A fitted model's guesses for known or invented materials:

[ML-r2SCAN] HfNi4Ir [F-43m]: plasma frequency = 3.19 eV
[ML-r2SCAN] rhombohedral AlHf₂Mn₃ [R3̄m]: plasma frequency = 2.11 eV
[ML-r2SCAN] tetragonal AuGe₃Hf₂Ni₄ [P4̄m2]: plasma frequency = 3.86 eV
[ML-r2SCAN] orthorhombic B₁₀Fe₄Nb₂Ti₃ [Cmc2₁]: plasma frequency = 2.25 eV
[ML-r2SCAN] orthorhombic BCrMo [Pnma]: plasma frequency = 4.00 eV
[ML-r2SCAN] monoclinic Al₅Be₆Ta₄Zn₇ [Pm]: plasma frequency = 3.49 eV
[ML-r2SCAN] Zr2RuZn [P4/mmm]: plasma frequency = 3.35 eV
[ML-r2SCAN] trigonal Fe₃Mn₂V₄ [P3̄m1]: plasma frequency = 3.28 eV
[ML-r2SCAN] cubic Au₂BaV [Fm3̄m]: plasma frequency = 3.31 eV
[ML-r2SCAN] Sc4V2P3C3 [C2/c]: plasma frequency = 2.18 eV
[ML-r2SCAN] monoclinic FeNNi₂Zn [C2/m]: plasma frequency = 2.59 eV
[ML-r2SCAN] orthorhombic BiFeHf [Amm2]: plasma frequency = 2.12 eV
[ML-r2SCAN] triclinic AlCr₃Fe₈Mn₃Tc [P1]: plasma frequency = 2.23 eV
[ML-r2SCAN] orthorhombic Mg₂Pt₅Si [Pbam]: plasma frequency = 2.73 eV
[ML-r2SCAN] orthorhombic Au₃GaHf₈LaN₃ [Cmce]: plasma frequency = 2.44 eV
[ML-r2SCAN] monoclinic AlLa₂Sn₂ [C2/m]: plasma frequency = 1.71 eV
[ML-r2SCAN] triclinic As₁₂CaRu₁₀Sn₂ [P1̄]: plasma frequency = 1.39 eV
[ML-r2SCAN] hexagonal Cs₃GaO [P6₃/mmc]: plasma frequency = 1.63 eV
[ML-r2SCAN] monoclinic RhY₂Zn₃ [Cm]: plasma frequency = 3.67 eV
[ML-r2SCAN] orthorhombic Ba₂Sn₃Zn₂ [Cmmm]: plasma frequency = 3.50 eV
[ML-r2SCAN] tetragonal NbPd₂Rh [P4₂/mmc]: plasma frequency = 3.19 eV
[ML-r2SCAN] NiPd2As4 [C2/m]: plasma frequency = 4.89 eV
[ML-r2SCAN] TiCrSe2 [Amm2]: plasma frequency = 1.51 eV
[ML-r2SCAN] tetragonal Ag₅Ni₂Rh [I4/mmm]: plasma frequency = 4.46 eV
[ML-r2SCAN+rVV10] tetragonal AcAs₁₂La₇Sc₄ [P4mm]: plasma frequency = 1.05 eV
[ML-r2SCAN+rVV10] cubic Bi₇Ca₄In₆ [Im3̄m]: plasma frequency = 3.48 eV
[ML-r2SCAN] Ni2Cu2Ga [C2/m]: plasma frequency = 6.00 eV
[ML-r2SCAN] trigonal Al₂Co₂Fe₁₃NiZr₁₀ [P3̄m1]: plasma frequency = 1.82 eV
[ML-r2SCAN] rhombohedral Ca₃Ni₂ [R3̄]: plasma frequency = 2.30 eV
[ML-r2SCAN] orthorhombic Co₃GaY₄ [Pmm2]: plasma frequency = 1.85 eV
[ML-r2SCAN+rVV10] orthorhombic Nb₁₄Pt₆S₃₆Ta₃ [Pca2₁]: plasma frequency = 1.13 eV
[ML-r2SCAN] Sm2Ni2B3PdW3C [Pmm2]: r2SCAN plasma frequency = 2.77 eV